# A fitted model's guesses for real and hypothetical materials

Crystal; Symmetry; Functional; Reflectance at 550 nm [%]
Y₂TaN; P6₃/mmc, #194; ML-r2SCAN; 46.4
La₂Au₄BiGe₃; P4̄m2, #115; ML-r2SCAN; 56.2
Ca₅Mg₂Al₆PdRu; P4mm, #99; ML-r2SCAN; 61.9
Sr₂PdIn₄Ge₃; P4̄m2, #115; ML-r2SCAN; 56.4
Al₆Zn₃As₂Rh₁₃; P6̄2m, #189; ML-r2SCAN; 53.0
Mg₅Rh₂Au; Pbam, #55; ML-r2SCAN; 51.4
La₃As₆Ir₂Pt₄; P2₁/m, #11; ML-r2SCAN; 44.1
Ge₄InSe₃; I4/mmm, #139; ML-r2SCAN+rVV10; 63.6
Na₃Ag₂Ge₃; Pn3̄m, #224; ML-r2SCAN; 59.7
Zr₂NbAl; P4₂/mmc, #131; ML-r2SCAN; 57.1
ScAuZn4Ge2; R-3m; ML-r2SCAN; 59.1
Sc₇Co₂Sn₂; P1̄, #2; ML-r2SCAN; 49.0
MgHf₂Sb; P4/mmm, #123; ML-r2SCAN; 48.4
semi-Heusler MnCuSb; -; ML-r2SCAN; 50.9
YTi₂AlTePd₃; P4/mmm, #123; ML-r2SCAN; 49.3
CrMn₂Rh; P4/mmm, #123; ML-r2SCAN; 49.6
Sr₂Y₁₇Al₁₄Sn₂Pd₂; R3m, #160; ML-r2SCAN; 52.7
YTmGe7Ir4Au; P1; ML-r2SCAN; 45.0
RhSnOS₂; P4/nmm, #129; ML-r2SCAN; 35.1
CuCa; Pnma, #62; ML-r2SCAN; 66.6
Ba₂SrY₃Ga₆; Pnnm, #58; ML-r2SCAN; 57.8
Ni3Ga2; Cm; ML-r2SCAN; 50.9
Hf2CuFe2; P4/mbm; ML-r2SCAN; 53.6
Ag₃Al; P6₃/mmc, #194; ML-r2SCAN; 69.7
CaYMn₄Sn₂; P6̄m2, #187; ML-r2SCAN; 45.2
CsCuScTe₃; P2₁/m, #11; ML-r2SCAN+rVV10; 25.3
Mn₄Ga₃Si; R3, #146; ML-r2SCAN; 51.7
GeNi2Ga2; I4/mmm; ML-r2SCAN; 52.7
Pd₂Zr₃Rh₃; P6₃/mcm, #193; ML-r2SCAN; 52.5
La₂AgZn₅; Cmcm, #63; ML-r2SCAN; 59.6
La₂Zn₃PtSi₄; P4̄m2, #115; ML-r2SCAN; 57.4
Rh₃Si₄; Pnma, #62; ML-r2SCAN; 46.2